Machine-learning estimates, not calculations

{"compound": "zincite (ZnO)", "system": "pair made of C replacing O and the C interstitial", "method": "surrogate hybrid DFT (HSE06)", "E_bind (neutral defects, isolated defects minus complex) [eV]": 2.22}